Predictions of a model fitted to DFT (not simulated directly):

- VCuO$_{4}$B [Pnma]: ML-HSE06 optical dielectric constant 4.87
- Nb$_{3}$Zr$_{3}$Te$_{4}$O$_{8}$F$_{3}$ [C2/c]: ML-r²SCAN0 optical dielectric constant 7.09